# Learned estimates of DFT results for known or invented materials (not calculations)

We ran ML-r2SCAN on Fe2V3TaSb9O36 (space group R3c, no. 161) and found that its energy offset ΔE to the next same-spin valence band is 0.002 eV. We ran ML-r²SCAN+rVV10 on Tl2NpBr4Cl2 (space group C2/m) and found that its energy offset ΔE to the next same-spin valence band is 0.044 eV. We ran ML-r²SCAN+U on FeBAsO6H2 (space group P3_221, no. 154) and found that its energy offset ΔE to the next same-spin valence band is 0.008 eV. We ran ML-r²SCAN+U on Gd2Ge2Mo3O13 (space group I41/a) and found that its energy offset ΔE to the next same-spin valence band is 0.003 eV. When Mn2K3Cl7 (space group I4/mmm, no. 139) is calculated with ML-r²SCAN+U, the energy offset ΔE to the next same-spin valence band is 0.002 eV. We ran ML-r²SCAN+U+rVV10 on ScCrO2F2 (space group Pmm2) and found that its energy offset ΔE to the next same-spin valence band is 0.302 eV. We ran ML-r²SCAN+U on LiMnO5Sb (space group P-1, no. 2) and found that its energy offset ΔE to the next same-spin valence band is 0.044 eV. When BaCoS2O8 (space group P-1, no. 2) is calculated with ML-r²SCAN+U, the energy offset ΔE to the next same-spin valence band is 0.062 eV. When K2VO(CrO4)2 (space group P212121) is calculated with ML-r²SCAN+U, the energy offset ΔE to the next same-spin valence band is 0.001 eV. We ran ML-r²SCAN+U on Co3FeNp4Ra8O24 (space group P-1, no. 2) and found that its energy offset ΔE to the next same-spin valence band is 0.119 eV. We ran ML-r²SCAN+U on Cr2Al4O9 (space group P-3c1, no. 165) and found that its energy offset ΔE to the next same-spin valence band is 0.004 eV. When MnCrLiSe3 (space group P2_1/m, no. 11) is calculated with ML-r²SCAN+rVV10, the energy offset ΔE to the next same-spin valence band is 0.111 eV. We ran ML-r²SCAN+U on CoNb2O6 (space group P-31m) and found that its energy offset ΔE to the next same-spin valence band is 0.016 eV. When Cr2NiSrO8 (space group R-3, no. 148) is calculated with ML-r²SCAN+U, the energy offset ΔE to the next same-spin valence band is 0.037 eV. When ZrPuCeClF9 (space group Amm2, no. 38) is calculated with ML-r²SCAN+U, the energy offset ΔE to the next same-spin valence band is 0.020 eV. When Mn3TaO8As (space group C2/m, no. 12) is calculated with ML-r²SCAN+U, the energy offset ΔE to the next same-spin valence band is 0.054 eV. When MnP2F12 (space group P-1, no. 2) is calculated with ML-r²SCAN+U+rVV10, the energy offset ΔE to the next same-spin valence band is 0.013 eV. We ran ML-r²SCAN+U on Mo2BeFrO8 (space group P-3m1, no. 164) and found that its energy offset ΔE to the next same-spin valence band is 0.060 eV. We ran ML-r²SCAN+U on NaMn(SnO3)2 (space group P-1) and found that its energy offset ΔE to the next same-spin valence band is 0.785 eV. When Sn12H10CuN2O6 (space group Cc, no. 9) is calculated with ML-r²SCAN+rVV10, the energy offset ΔE to the next same-spin valence band is 0.064 eV. We ran ML-r²SCAN+U on Mo3CuCeNaSe3Cl15 (space group P2/m, no. 10) and found that its energy offset ΔE to the next same-spin valence band is 0.012 eV. We ran ML-r²SCAN+U on CdMn2O4F2 (space group Cm, no. 8) and found that its energy offset ΔE to the next same-spin valence band is 0.192 eV. When CrLaO2Cl2 (space group Pca2_1, no. 29) is calculated with ML-r²SCAN+U+rVV10, the energy offset ΔE to the next same-spin valence band is 0.006 eV. We ran ML-r²SCAN+U on SnMnCeO6 (space group P4_2nm, no. 102) and found that its energy offset ΔE to the next same-spin valence band is 0.048 eV. When LaVTiO6 (space group P-31c) is calculated with ML-r²SCAN+U, the energy offset ΔE to the next same-spin valence band is 0.016 eV. When V2AmGdO8 (space group I-4m2, no. 119) is calculated with ML-r2SCAN, the energy offset ΔE to the next same-spin valence band is 0.008 eV. When YCo(PO4)2 (space group P-3m1) is calculated with ML-r²SCAN+U, the energy offset ΔE to the next same-spin valence band is 0.009 eV. We ran ML-r2SCAN on LaCeLi2Te4 (space group P2/m, no. 10) and found that its energy offset ΔE to the next same-spin valence band is 0.655 eV. When NiMn3Cr2(MoO4)6 (space group P21/c) is calculated with ML-r²SCAN+U, the energy offset ΔE to the next same-spin valence band is 0.009 eV. We ran ML-r²SCAN+U+rVV10 on Sn3Mn2Sr5Cl30 (space group C2/c, no. 15) and found that its energy offset ΔE to the next same-spin valence band is 0.002 eV. We ran ML-r²SCAN+rVV10 on GdNa2KBr6 (space group R3, no. 146) and found that its energy offset ΔE to the next same-spin valence band is 0.002 eV. We ran ML-r2SCAN on PuB3H12 (space group Fm-3c, no. 226) and found that its energy offset ΔE to the next same-spin valence band is 0.001 eV.